According to ML-r2SCAN+rVV10, CsSr3LiTl2Se4Br4 [C2/m] has a hole mass of 2.3 m_e.

At the ML-r2SCAN+rVV10 level, CdF2(111) (Fm-3m) on Bi2Se3(0001) (R-3m) (remark: this method failed a lab check) shows a work of separation of 0.3 J/m².

At the ML-HSE06 + spin-orbit coupling level, the junction between GaSb0.5625As0.4375 and AlSb0.8125As0.1875 on GaSb(001) (remark: this method failed a lab check) shows a hole barrier from the first layer into the second of 0.4 eV.

At the ML model of the study of adsorption in HSE06 (starting from r2SCAN's structures) level, the Si3AgSO10 (210) surface [Pna2_1] shows an adsorption energy of Cl by HSE06 of 0.3 eV.

According to ML-r2SCAN+rVV10, Ga(010) bonded to MgB-terminated aluminium diboride-type MgB2(10−14) (remark: this method failed a lab check) has a work of separation of 1.9 J/m².

According to ML-r2SCAN, Ba5BiMo4O8F21 [P1] has an electron effective mass of 19 electron masses.

At the ML-RPBE level, the RuPb (010) surface [Cmcm] shows an adsorption energy of H by RPBE of -0.2 eV.

According to ML-r2SCAN+rVV10 with HSE06 band edges, monolayer SnS2 on ZrSiS (remark: this method failed a lab check) has an electron barrier of 0.3 eV.

At the ML-r2SCAN level, Rb2Ag(YF4)F2 [P1] shows an electron effective mass of 0.6 electron masses.

According to ML-r2SCAN, Ba4Nb2Al2GeS14 [P21/m] has an electronic permittivity of 5.5.

According to ML-r2SCAN+rVV10, Sc4Ga2Si4Ge8O33 [Pba2] has a shear modulus of 85 GPa.

According to ML-r2SCAN, Ta8GaTe4 [C2/m] has a shear modulus of 33 GPa.

At the ML-r2SCAN+rVV10 level, monolayer BiOI on WSi2(110) shows a unrelaxed work of separation of 0.6 J/m².

According to ML-r2SCAN, Co3Al deposited on amorphous SiO2 (remark: a learned potential made the glass) has a unrelaxed work of separation of 0.9 J/m².

According to ML-r2SCAN+rVV10, Ir(001) bonded to N-terminated δ-MoN-type MoN(11−20) (remark: this method failed a lab check) has a work of separation of 3.1 J/m².

At the ML-r2SCAN with HSE06 band edges level, N on O's site in SrScInO4 [Pca21] (remark: further charges may be stable) shows a transition level above valence band (0/-1) of 1.9 eV.

According to ML-RPBE, the ScTeI7 (10-10) surface [P6_3/mmc] has an adsorption energy of OOH by RPBE of 4.6 eV.

At the ML-r2SCAN+rVV10 with HSE06 band edges level, the Bi(0001)/ML PbI2 junction (remark: this method failed a lab check) shows an electron barrier of -0.1 eV.

At the ML-r2SCAN level, RbZr2Au3 [P6/mmm] shows a phonon-limited resistivity at 300 K of 70 μΩ cm.

At the ML-HSE06 level, the (10-12) surface of InP [P63mc] (from the bulk band edges) shows an ionization energy of 5.5 eV.

At the ML-r2SCAN+U level, Pu2FeCoPb4O12 [P3] shows a bulk modulus of 91 GPa.

According to ML-RPBE, the (131) surface of LaSn2 [Fddd] has an adsorption energy of OH by RPBE of -1.3 eV.

According to an ML model of a dielectric-dependent hybrid + spin-orbit coupling, β-AlIn0.25Ga0.75O3/β-Al1.25In0.5Ga0.25O3 on β-Al1.25In0.5Ga0.25O3(010) (remark: this method failed a lab check) has a hole barrier from the first layer into the second of 0.1 eV.

At the ML-r2SCAN+U level, Y7Cu16NbO32 [C2] shows an estimated band gap of 0.4 eV.

According to ML-r2SCAN, BaCa4La12Y3Mg2Pt2 [Cm] has a plasma frequency of 1.5 eV.

According to ML-HSE06, Sn2(PO4)Cl [P-1] has an estimated band gap of 3.7 eV.

According to ML-r2SCAN+rVV10, the Ga2GeSe (101) surface [I-42d] (from the bulk band edges) has an ionization energy of 4.9 eV.

According to ML-r2SCAN, ZrFe4Zn [F-43m] has a phonon-limited resistivity at 300 K of 43 μΩ cm.

According to ML-r2SCAN, the Hf2AlSi2 (100) surface [Immm] has a work function of 4.3 eV.

According to ML-HSE06, Va(Zn) in ZnP2 [P2_1/c] (remark: further charges may be stable) has a transition level above valence band (0/-1) of 0.4 eV.

At the ML-r2SCAN+rVV10 level, amorphous Ga–H (73 at.% Ga and 27 at.% H, 2.268 g/cm3) (remark: a learned potential made the glass) shows a formation energy of 0.1 eV/atom.

According to an ML model of a learned potential, amorphous Si–As–Sb–Se (37 at.% Si, 26 at.% As, 22 at.% Sb and 15 at.% Se) has a density of 4.4 g/cm³.